Machine-learning estimates, not calculations

According to estimated r²SCAN+rVV10, orthorhombic MoP₂(010) grown on rhombohedral TlBiTe₂(101̄4) (remark: this method failed a lab check: work of separation) has an ideal work of separation of 0.6 J/m².